Estimated by a model fitted to DFT

{"formula": "α-Al2O3", "case": "Fe on Al's site next to interstitial Cu", "xc": "ML-estimated HSE06", "remark": "shallow levels aren't counted", "ε(0/-1) referenced to the valence band edge [eV]": 6.66}
{"formula": "wurtzite GaN", "case": "B_Ga-Ta_Ga complex", "xc": "estimated HSE06", "remark": "shallow levels aren't counted", "location of ε(+2/+1) above the valence band edge [eV]": 2.51}
{"formula": "β-Ga2O3", "sg": "C2/m", "case": "nearest-neighbour pair of the Mo-on-Ga substitution and a single Li interstitial", "xc": "surrogate HSE06", "energy released by the reaction Mo_Ga(+2) + Li_i(+1) → Mo_Ga–Li_i(+3) [eV]": -0.71}
{"formula": "sinoite (Si2N2O)", "case": "La on Si's site next to interstitial Be", "xc": "estimated HSE06", "energy released by the reaction La_Si(-1) + Be_i(0) → La_Si–Be_i(-1) [eV]": 0.63}